Machine-learning estimates, not calculations

{"compound": "P42/mnm IrO2(100) on Pnma LaGaO3(001)", "method": "ML-predicted r2SCAN+rVV10", "remark": "this method failed a lab check: work of separation", "work of separation [J/m²]": 3.11}
{"compound": "BaMoO₃ (111) on top of V₂GaC (0001)", "method": "ML-predicted r2SCAN+rVV10", "work of separation [J/m²]": 2.78}
{"compound": "Ba₃P₂O₈ (0001) on top of rhombohedral MoS₂ (0001)", "method": "ML-predicted r2SCAN+rVV10", "work of separation [J/m²]": 0.3}
{"compound": "P63mc Ru7B3(11-20) on Fm-3m Pb(111)", "method": "ML-predicted r2SCAN+rVV10", "work of separation [J/m²]": 2.7}
{"compound": "Fm-3m Co2MnGa(110) on P-3m1 Ag2F(10-10)", "method": "ML-predicted r2SCAN+rVV10", "work of separation [J/m²]": 2.19}
{"compound": "NdZn (100) on top of Y₃TaO₇ (010)", "method": "ML-predicted r2SCAN+rVV10", "remark": "this method failed a lab check: work of separation", "work of separation [J/m²]": 1.4}
{"compound": "In (110) on top of Mg₂Si (110)", "method": "ML-predicted r2SCAN+rVV10", "remark": "this method failed a lab check: work of separation", "work of separation [J/m²]": 0.99}
{"compound": "Ru₄Si₃ (001) on top of ZnGeN₂ (010)", "method": "ML-predicted r2SCAN+rVV10", "remark": "this method failed a lab check: work of separation", "work of separation [J/m²]": 2.67}
{"compound": "LaPd₃ (110) on top of Ta (100)", "method": "ML-predicted r2SCAN+rVV10", "work of separation [J/m²]": 4.4}
{"compound": "Pnma LaLuO3(100) on Cmc21 Sr2Nb2O7(010)", "method": "ML-predicted r2SCAN+rVV10", "work of separation [J/m²]": 1.19}
{"compound": "Zn (0001) on top of LuMg (111)", "method": "ML-predicted r2SCAN+rVV10", "work of separation [J/m²]": 2.35}
{"compound": "TiSi (210) on top of PdCoO₂ (0001)", "method": "ML-predicted r2SCAN+rVV10", "work of separation [J/m²]": 4.79}
{"compound": "Hf₃Si₂ (111) on top of PrMg (100)", "method": "ML-predicted r2SCAN+rVV10", "work of separation [J/m²]": 2.44}
{"compound": "Mg (101̄0) on top of V (100)", "method": "ML-predicted r2SCAN+rVV10", "work of separation [J/m²]": 2.27}
{"compound": "P-3m1 PtSe2(0001) on C2221 Y3TaO7(110)", "method": "ML-predicted r2SCAN+rVV10", "remark": "this method failed a lab check: work of separation", "work of separation [J/m²]": 0.53}
{"compound": "Tl (0001) coating on MgCO₃ (101̄4)", "method": "ML-predicted r2SCAN+rVV10", "remark": "this method failed a lab check: a work of adhesion's change between two substrates", "work of separation [J/m²]": 0.36}
{"compound": "Mg (0001) on top of Zr₂Se (010)", "method": "ML-predicted r2SCAN+rVV10", "work of separation [J/m²]": 1.61}
{"compound": "Ca₃SnO (110) on top of BaS₃ (001)", "method": "ML-predicted r2SCAN+rVV10", "work of separation [J/m²]": 1.83}
{"compound": "HoTl (111) on top of LaN (100)", "method": "ML-predicted r2SCAN+rVV10", "remark": "this method failed a lab check: work of separation", "work of separation [J/m²]": 1.4}
{"compound": "BaNb₇O₉ (001) on top of LaSeF (101̄4)", "method": "ML-predicted r2SCAN+rVV10", "remark": "this method failed a lab check: work of separation", "work of separation [J/m²]": 1.04}
{"compound": "Pt (110) on top of TlErS₂ (0001)", "method": "ML-predicted r2SCAN+rVV10", "remark": "this method failed a lab check: work of separation", "work of separation [J/m²]": 1.29}
{"compound": "Pt (111) on top of VP (101̄0)", "method": "ML-predicted r2SCAN+rVV10", "work of separation [J/m²]": 3.73}
{"compound": "Hf(0001) on NbC(001) (rock salt structure)", "method": "ML-predicted r2SCAN+rVV10", "remark": "this method has passed no lab check, and failed one on pairs that react", "work of separation [J/m²]": 3.61}
{"compound": "YPt₃ (111) on top of ThRh₃ (111)", "method": "ML-predicted r2SCAN+rVV10", "work of separation [J/m²]": 4.04}